Rough figures, taken from calculations and perturbed at random.

For Ag migration by the vacancy mechanism in Co (P63/mmc, hcp, on Co's site, paired with a vacancy of Co), approximate r²SCAN gives the E_a for diffusion as 2.18 eV.
The approximate PBE0 prediction for the (−/+) transition level above the valence band of interstitial H next to interstitial O in HfZrO4 (Pc, an ordered alloy) is 2.96 eV.
For the upper-bound migration barrier for 3D percolation for migration of the He interstitial in YAG (Y3Al5O12) (Ia-3d, cubic, garnet, neutral), the approximate r²SCAN value is 1.16 eV.
Density functional theory with approximate r²SCAN puts the strongest segregation energy for the Pd(Sr) alloy at 400 K at about -1.30 eV.
For the Li–Li complex (Li_Al–Li_Al) in w-aluminum nitride (remark: Li_Al–Li_Al(-4) may not be converged; Li_Al–Li_Al can rearrange into a lower defect), we find the approximate r²SCAN minimum computed energy of the pair at 4.37 Å relative to the pair at its shortest separation (total charge -4) to be -1.0 eV.
Turning to Pm-3m LaZn(100) on I-4 ZnGa2Te4(100) (remark: this method failed a lab check: a barrier's change between two metals on one substrate), the approximate r2SCAN+rVV10 with HSE06 band edges barrier height Φ_Bn amounts to 0.8 eV.
Result for Nb on Zr's site next to interstitial O in monoclinic ZrO2 (P21/c) (remark: Nb_Zr–O_i(+1) is lower with its parts further apart), approximate r²SCAN level, metastable (0/+) donor level above the valence band: 1.33 eV.
For a system consisting of the Be–S complex (Be_Si–S_C) in 4H-silicon carbide, the approximate HSE06 binding energy E_b (neutral pair from neutral constituents, energy cost of separating the pair) is about 6.7 eV.
The E(solute at interface) − E(solute in bulk In0.5Al0.5P) obtained with approximate r²SCAN for Sc in place of Al, Ga or In at the interface of In0.5Al0.5P on In0.5Ga0.5P(001) (0.78×10¹⁴ per cm²) is about -0.03 eV.
What does approximate r²SCAN give for the binding energy E_b (N_O^••••• + v_O^•• ⇌ (N_O–v_O)^•••••••, energy cost of separating the pair) of the N–vacancy complex (N_O–v_O) in o-hafnium oxide (Pca21, orthorhombic) (remark: the host may rearrange around N_O–v_O(+7); N_O–v_O(+7) may not be converged; the host may rearrange around N_O(+5); N_O(+5) may not be converged; a level of N_O–v_O may be missing)? -0.53 eV.
